Values estimated by a neural network for materials that may not exist (not first-principles results).

ML-DFT (r2SCAN) predicts that a (10-10)-oriented surface of hexagonal BaZn15S16 [#186] has an estimated band gap at the surface of 2.0 eV.

ML-DFT (r2SCAN) gives a (112)-oriented surface of orthorhombic Ba3V2Cu9H2O16 [#65] an estimated band gap at the surface of 0.2 eV.

ML-r2SCAN+U gives a (010)-oriented surface of monoclinic NiSc2O4 [#14] an estimated band gap at the surface of 2.8 eV.

ML-r2SCAN+U gives the (001) surface of CaMnSi2O6 [C2/c] an estimated band gap at the surface of 2.9 eV.

ML-r2SCAN+rVV10 predicts that the (010) surface of KBi2Br7 [P-1] has an estimated band gap at the surface of 3.2 eV.

ML-DFT (r2SCAN) predicts that a (001)-oriented surface of tetragonal HgTaO3 [#116] has an estimated band gap at the surface of 2.0 eV.

ML-r2SCAN+U gives a (010)-oriented surface of orthorhombic nickel selenate [#63] an estimated band gap at the surface of 2.8 eV.

ML-DFT (r2SCAN) gives the (001) surface of ZnInBiO4 [Cmcm] an estimated band gap at the surface of 1.8 eV.

ML-DFT (r2SCAN) predicts that a (101)-oriented surface of tetragonal Ca4Hf3ZrN8 [#111] has an estimated band gap at the surface of 0.7 eV.

ML-r2SCAN+rVV10 predicts that a (401)-oriented surface of monoclinic Ba6Te2Se3S [#12] has an estimated band gap at the surface of 1.9 eV.

ML-r2SCAN+rVV10 predicts that a (111)-oriented surface of monoclinic Ba2MgSnS4 [#10] has an estimated band gap at the surface of 1.3 eV.

ML-r2SCAN+U gives a (100)-oriented surface of olivine manganese orthogermanate an estimated band gap at the surface of 1.8 eV.

ML-DFT (r2SCAN) gives a (100)-oriented surface of triclinic Cu4P3S4 [#2] an estimated band gap at the surface of 1.1 eV.

ML-DFT (r2SCAN) gives the (001) surface of KHfCuF7 [P21] an estimated band gap at the surface of 1.3 eV.

ML-DFT (r2SCAN) gives a (100)-oriented surface of orthorhombic beryllium silicon nitride [#33] an estimated band gap at the surface of 2.7 eV.

ML-DFT (r2SCAN) predicts that a (102)-oriented surface of monoclinic RbPO3YH3 [#14] has an estimated band gap at the surface of 4.2 eV.